Q: What does ML-r2SCAN give for Cu7Si2Pt12 (P-3, #147)?
A: The sound velocity v_T (shear mode) is 1.91 km s⁻¹.

Q: What does ML-r2SCAN give for Ba2PdAuAl6 (P3m1, #156)?
A: The sound velocity v_T (shear mode) is 2.61 km s⁻¹.

Task: estimate the ML-r2SCAN result for Zr2Cu3Ge3Au (P2).
Answer: sound velocity v_T (shear mode) 2.46 km s⁻¹

Q: What does ML-r2SCAN give for Ca3Cu2Pt4 (C2/m, #12)?
A: The sound velocity v_T (shear mode) is 1.88 km s⁻¹.

Q: What does ML-r2SCAN give for K2LaHfH12N7 (R-3c, #167)?
A: The sound velocity v_T (shear mode) is 1.89 km s⁻¹.

Task: estimate the ML-r2SCAN result for LaYSc2Nb2Ru4 (I4/mmm).
Answer: sound velocity v_T (shear mode) 2.42 km s⁻¹

Q: What does ML-r2SCAN+rVV10 give for Mg2InBi2 (P21/m, #11)?
A: The sound velocity v_T (shear mode) is 1.35 km s⁻¹.

Task: estimate the ML-r2SCAN+rVV10 result for La4As3S (Cmmm, #65).
Answer: sound velocity v_T (shear mode) 2.77 km s⁻¹